Estimates, from a fitted model

Columns: ML-estimated band gap [eV]; ML-estimated tensile modulus [GPa]
Ca<sub>2</sub>ZnSe<sub>3</sub> | 2.86 66
Ba<sub>0.94</sub>Sr<sub>0.06</sub>ScCuS<sub>3</sub> | 2.09 92
BaSiAg2S4 | 2.40 48.6
B$_{2}$Se$_{4}$Zn | 3.06 99
Tb<sub>2</sub>V<sub>4</sub>S<sub>13</sub> | 0.83 63
KGaGe3Se8 | 2.27 34.4
Li2PtI6 | 1.20 21.6
Eu<sub>0.8</sub>Gd<sub>0.2</sub>Fe<sub>2</sub>BiO<sub>6</sub> | 1.87 167
Ir<sub>6</sub>Ga<sub>32</sub>S<sub>21</sub> | 1.92 105
BaCdSiS4 (Ama2) | 3.76 47.5
PAg<sub>2</sub>I<sub>3</sub>O<sub>11</sub> | 3.23 39.7
Al<sub>0.01</sub>Zr<sub>0.99</sub>IrSb | 1.95 186
GaS<sub>6</sub>P<sub>2</sub>Au | 2.27 39.1
BaSe<sub>0.7</sub>S<sub>0.3</sub> | 3.40 61
Sc<sub>8</sub>Ge<sub>3</sub>B<sub>3</sub>Te<sub>3</sub>S<sub>6</sub> | 0.97 109
HgB<sub>2</sub>Se<sub>4</sub> | 2.17 61
CuIn0.27Al0.73Te2 | 1.69 58
InTe4Br | 1.09 28.6
Li0.18Cu1.82SnS3 | 1.00 64
Ca<sub>0.75</sub>Mg<sub>2.25</sub>P<sub>2</sub> | 2.10 103
RbTm(CO3)2 | 5.93 65
Sb<sub>1.98</sub>Bi<sub>0.02</sub>Te<sub>3</sub> | 0.23 47.0
SnYbAgSe<sub>3</sub> | 0.95 53
SrV<sub>2</sub>SeO<sub>8</sub> | 2.44 69